* magnesium orthotellurate in R-3, Fe_Mg center: ML-r²SCAN with HSE06 band edges (remark: further charges may be stable) charge-state transition level (0/-) referenced to the VBM 5.10 eV
* InIr4La in F-43m: ML-HSE06 hybrid DFT predicted energy gap 0.00 eV